compound & functional & result \\
\hline
GeO$_{2}$(110) [P4$_{2}$/mnm]/Cu$_{3}$NbSe$_{4}$(100) [P$\bar{4}$3m] interface & ML-r²SCAN+rVV10 with HSE06 band edges & valence band step from Cu$_{3}$NbSe$_{4}$ to GeO$_{2}$ -3.1 eV \\
KCl(110) [Fm$\bar{3}$m]/SrO(100) [Fm$\bar{3}$m] interface & ML-r²SCAN+rVV10 with HSE06 band edges & valence band step from SrO to KCl -2.2 eV \\